Estimated by a model fitted to DFT

Formula & Method & Remark & W_sep [J/m2] \\
\hline
HfGeO4(001) deposited on ZnP2(001) & ML-estimated r2SCAN+rVV10 & - & 1.05 \\
Au(110) deposited on HfPdSn(100) & ML-estimated r2SCAN+rVV10 & this method failed a lab check: work of separation & 2.77 \\